Rough figures, taken from calculations and perturbed at random

At the approximate HSE level, a B dopant on a Mg site next to a Sc dopant on a Mg site in rock-salt MgO shows a binding energy (positive if they attract) (B_Mg(-1) + Sc_Mg(+1) → B_Mg–Sc_Mg(0)) of 0.93 eV. At the approximate HSE level, Pt on Si's site next to Se on Si's site in diamond cubic Si [Fd-3m] shows a transition level above valence band (+1/0) of 0.36 eV. At the approximate HSE level, a Mg dopant on a Si site next to a Mg dopant on a Si site in beta-Si3N4 (remark: the host may rearrange around Mg_Si–Mg_Si(+1); a lower state of Mg_Si–Mg_Si(+1) may be missing) shows a binding energy (positive if they attract) (Mg_Si(0) + Mg_Si(0) + h⁺ → Mg_Si–Mg_Si(+1)) of 2.38 eV. According to approximate HSE, a Cl dopant on an O site next to a Mg dopant on a Ga site in beta-Ga2O3 has a transition level below conduction band (+1/0) of 3.54 eV. According to approximate HSE, a Si dopant on an In site next to a Sn dopant on an In site in bixbyite In2O3 [Ia-3, no. 206] has a binding energy (positive if they attract) (Fermi level at mid-gap) of -0.1 eV. According to approximate HSE, Si on Y's site next to Zr on Y's site in cubic Y2O3 [Ia-3] has a transition level above valence band (0/-1) of 5.1 eV. According to approximate HSE, a C dopant on an O site next to a Sr dopant on a Hf site in HfO2 [Pca21, no. 29] has a transition level above valence band (+1/0) of 3.26 eV. According to approximate HSE, a Ge dopant on a Si site next to an O interstitial in quartz (SiO2) [P3221, no. 154] has a binding energy (positive if they attract) (between neutral defects) of 0.19 eV. At the approximate HSE level, a C dopant on an Al site next to a Hf dopant on an Al site in sapphire (Al2O3) (remark: C_Al–Hf_Al(-2) has rearranged away from the named sites; C_Al–Hf_Al(-3) has rearranged away from the named sites; the host may rearrange around C_Al–Hf_Al(-3)) shows a transition level above valence band (-2/-3) of 5.92 eV. According to approximate HSE, a Si dopant on an As site next to the As vacancy in cubic BAs [F-43m, no. 216] (remark: Si_As–v_As(0) can rearrange into a lower defect; v_As(+1) can rearrange into a lower defect) has a binding energy (positive if they attract) (Si_As(-1) + v_As(+1) → Si_As–v_As(0)) of 0.72 eV. At the approximate HSE level, P on Ge's site next to a vacancy of Si in zinc-blende SiGe [F-43m] (an ordered alloy) shows a binding energy (positive if they attract) (P_Ge(+1) + v_Si(0) → P_Ge–v_Si(+1)) of 1.01 eV. According to approximate HSE, a carbon–silicon divacancy in 4H-SiC [P63mc, no. 186] has a transition level below conduction band (0/-1) of 1.63 eV. According to approximate r²SCAN, Be migration by the vacancy mechanism in ZnS [F-43m] (zinc-blende, on Zn's site, paired with a vacancy of Zn, charge -2) has a migration barrier (in all three dimensions) of 1.85 eV. At the approximate HSE level, a molybdenum–sulfur divacancy in 2H-MoS2 [P63/mmc, no. 194] (remark: v_Mo–v_S(-3) may not be converged) shows a transition level above valence band (-2/-3) of 1.24 eV. At the approximate r²SCAN level, W migration by the interstitial mechanism in Ge [Fd-3m] (diamond-cubic, charge +1, unpaired electrons: 1) (remark: The search reached its limit of time before it had tried every likely hop, so a lower path is likelier than usual; If the spin changes on the way, to 3 unpaired electrons, the barrier in r2SCAN in the smaller cell could be as low as 0.66 eV) shows a migration barrier (in all three dimensions) of 1.37 eV. According to approximate HSE, a Hf dopant on an Al site next to the N vacancy in wurtzite AlN has a transition level below conduction band (+3/+2) of 5.29 eV. At the approximate HSE level, a Be dopant on a Ga site next to a Ca dopant on a Ga site in hexagonal GaN shows a binding energy (positive if they attract) (Be_Ga(-1) + Ca_Ga(0) → Be_Ga–Ca_Ga(-1)) of 0.52 eV. At the approximate HSE level, a Zn dopant on a Ga site next to the Ga vacancy in cubic GaSb (remark: the host may rearrange around Zn_Ga–v_Ga(0)) shows a transition level above valence band (0/-2) of 0.1 eV. At the approximate HSE level, a N dopant on an O site next to a Si dopant on a Hf site in ordered Hf0.5Zr0.5O2 [Pc, no. 7] (alloy with ordered site occupancy) shows a transition level above valence band (+3/+2) of 2.17 eV. According to approximate HSE, a La dopant on a Hf site next to a La dopant on a Hf site in HfSiO4 [I41/amd, no. 141] has a binding energy (positive if they attract) (La_Hf(0) + La_Hf(+1) → La_Hf–La_Hf(+1)) of 0 eV. At the approximate HSE level, an Al dopant on a Zn site next to a H interstitial defect in sphalerite ZnSe shows a binding energy (positive if they attract) (Al_Zn(+1) + H_i(-1) → Al_Zn–H_i(0)) of 1.04 eV. According to approximate HSE, a F dopant on an O site next to a La dopant on a Zr site in zircon (ZrSiO4) has a transition level above valence band (+1/0) of 0 eV. At the approximate r²SCAN level, interstitial N (N(i)) diffusion in Ti [P63/mmc, no. 194] (hcp) shows a migration barrier (in all three dimensions) of 2.51 eV. At the approximate HSE level, substitutional P next to substitutional Sn in cubic diamond (C) (remark: P_C–Sn_C(-1) may not be converged) shows a binding energy (positive if they attract) (P_C(0) + Sn_C(0) + e⁻ → P_C–Sn_C(-1)) of -1.01 eV.